Surrogate-model predictions

Crystal; Space group; System; Theory; Remark; Result
fluorite CaF2; -; interstitial Ge atom [0]; surrogate HSE06; -; energy barrier for diffusion (excluding formation) 0.72 eV
bulk 2H-MoS2; -; Zn occupying one Mo site immediately neighbouring substitutional Si on the Mo site; surrogate HSE06; shallow levels aren't counted; thermodynamic -1/-2 level above the valence band 0.54 eV
germanium; -; In_Ge-W_Ge pair; ML-estimated HSE06; shallow levels aren't counted; transition level above valence band (+1/0) 0.68 eV
C; Fd-3m; chromium atom at an interstitial site next to interstitial oxygen; estimated HSE06; shallow levels aren't counted; transition level above valence band (+1/0) 2.67 eV